Surrogate-model predictions for known or invented materials (not calculations):

| formula | space group | method | hole mass [m_e] |
|---|---|---|---|
| monoclinic CrS₆SbSi₄Te₃ | P2/c | ML-r²SCAN+rVV10 | 1.33 |